Estimates, from a fitted model

Columns: ML-estimated band gap energy [electronvolts]; ML-estimated ΔH_f [eV/atom]; ML-estimated linear expansion coefficient [ppm/K]; ML-estimated bulk modulus [GPa]; ML-estimated volume per atom [Å³/atom]
InY₂O₄Br, 4.01 -3.04 10.8 95 16.10
Mg₀.₁Cd₀.₉Se, 1.97 -0.79 4.2 53 27.7
Pr₀.₉₂Tb₀.₀₈Br₃, 4.62 -2.30 27.7 30.3 29.8
Zn₀.₉₂Hg₀.₀₈Se, 2.10 -0.80 7.6 62 23.1
Sc₀.₈Y₀.₂N, 1.32 -2.10 8.7 208 11.90
Cs2S4Pb3, 1.91 -0.82 23.9 17.4 33.4
GaSb₀.₉As₀.₁, 0.65 -0.23 6.5 58 27.9
Li0.6GaAg0.4Se2, 2.39 -0.82 9.0 46.4 23.5